Machine-learning estimates, not calculations

crystal	symmetry	system	theory	remark	result
wurtzite GaN	-	Ba-on-Ga substitution with the B-on-Ga substitution as its nearest neighbour	surrogate HSE06	-	reaction energy gain for B_Ga(0) + Ba_Ga(0) → B_Ga–Ba_Ga(0) 1.18 eV
β-Ga2O3	-	Mo occupying one Ga site paired with Mg on the Ga sublattice at nearest-neighbour distance	ML-HSE06	shallow levels aren't counted	charge transition level (0/-1) below the conduction band minimum 0.58 eV
3C-SiC	F-43m	nearest-neighbour configuration of Be occupying one C site and N on the C sublattice	estimated HSE06	-	complex binding energy with E_F at the valence band's top -0.02 eV
bixbyite In2O3	Ia-3	iron on the indium site beside carbon at an oxygen site	estimated HSE06	-	charge-conserving binding energy for C_O(+2) + Fe_In(-1) → C_O–Fe_In(+1) 1.91 eV